Estimated by a model fitted to DFT

ML-predicted r2SCAN+rVV10 predicts that Pm-3m VRh3(100) on Pnma TiB(001) has a work of separation per unit area of 5.17 J/m².
ML-predicted r2SCAN+rVV10 gives P63/mmc NiSb(0001) on Pm-3m TiRu(110) a work of separation per unit area of 3.98 J/m².
ML-predicted r2SCAN+rVV10 predicts that Pm-3m SrTiO3(100) on R-3m NaTmS2(10-14) has a work of separation per unit area of 1.73 J/m².
ML-predicted r2SCAN+rVV10 predicts that a cubic Nb3Sn(110)/rhombohedral KLaS2(10-14) junction (remark: this method failed a lab check: work of separation) has a work of separation per unit area of 1.51 J/m².
ML-predicted r2SCAN+rVV10 gives P-62m TaN(10-11) on C2/c NdNbO4(010) (remark: this method failed a lab check: work of separation) a work of separation per unit area of 1.96 J/m².
ML-predicted r2SCAN+rVV10 predicts that P63/mmc Ti3SiC2(0001) on I4/mmm Hf3Te2(001) has a work of separation per unit area of 2.26 J/m².
ML-predicted r2SCAN+rVV10 gives a L12 ThRh3(110)/tetragonal NbPd3(001) junction a work of separation per unit area of 5.02 J/m².
ML-predicted r2SCAN+rVV10 gives a trigonal Ta2C(0001)/trigonal Hf2N2S(0001) junction (remark: this method failed a lab check: work of separation) a work of separation per unit area of 3.49 J/m².